compound & symmetry & system & method & surface formation energy [J m⁻²] \\
\hline
Mg2Mn3Hf & R-3m & (02-21) surface & ML-DFT (r2SCAN) & 1.50 \\
(101) PtNSeOF5 surface & Pnma & - & ML-r2SCAN+rVV10 & 0.22 \\
(01-11) CaMgCdP2 surface & P3m1 & - & ML-DFT (r2SCAN) & 0.65 \\
(011) Ca11La2Zn6InP15 surface & P-1 & - & ML-DFT (r2SCAN) & 0.78 \\